Rough figures, taken from calculations and perturbed at random

| Crystal | Symmetry | Case | Functional | Remark | Result |
|---|---|---|---|---|---|
| α-Al2O3 | - | La_Al substitution | approximate HSE06 | - | thermodynamic +2/+1 level above the valence band 0.55 eV |
| diamond cubic Si | - | O atom at an interstitial site beside interstitial H | approximate HSE06 | - | binding energy for H_i(-1) + O_i(0) → H_i–O_i(-1) 1.04 eV |
| hexagonal GaN | - | F on the N sublattice and the Cd_Ga substitutional defect on neighbouring sites | approximate HSE06 | - | pair binding energy for a Fermi level at the conduction band's bottom 1.1 eV |
| 4H-SiC | P63mc | Cl on C's site next to Ga on Si's site | approximate HSE06 | - | E(-1/-2) − E_VBM 3.03 eV |
| InGaZnO4 | P2/m | Sn at a site normally held by In in the first coordination shell of F at an interstitial site, an ordered alloy | approximate HSE06 | Sn_In–F_i(+1) is lower with its parts further apart; the host may rearrange around Sn_In–F_i(+1); Sn_In–F_i(0) is lower with its parts further apart; Sn_In–F_i can rearrange into a lower defect | +1/0 charge-state transition energy above the VBM 0.09 eV |
| C | Fd-3m | B_C substitution next to an oxygen atom occupying a carbon site | approximate HSE06 | - | transition level above valence band (+1/0) 0.81 eV |
| wurtzite ZnO | - | copper atom occupying a zinc site paired with a Li_Zn substitution | approximate HSE06 | Li_Zn probably holds its hole too weakly here | binding energy with the Fermi level at the conduction band's bottom 0.1 eV |
| h-BN | - | B on N's site | approximate HSE06 | - | transition level below conduction band (-1/-2) 0.9 eV |
| α-quartz SiO2 | - | interstitial O | approximate HSE06 | - | transition level above valence band (0/-1) 4.16 eV |
| wurtzite AlN | - | single C atom replacing N and Li at a site normally held by Al on neighbouring sites | approximate HSE06 | C_N–Li_Al(+3) can rearrange into a lower defect; C_N–Li_Al can rearrange into a lower defect | complex binding energy for total charge +3 5.56 eV |
| monoclinic HfO2 | - | single W atom replacing Hf immediately neighbouring Si occupying one Hf site | approximate HSE06 | - | E_C − ε(+3/+2) 4.83 eV |
| monoclinic ZrO2 | - | Ca replacing a Zr atom paired with a Ta_Zr substitution | approximate HSE06 | - | association energy for Ca_Zr(-2) + Ta_Zr(0) → Ca_Zr–Ta_Zr(-2) 0 eV |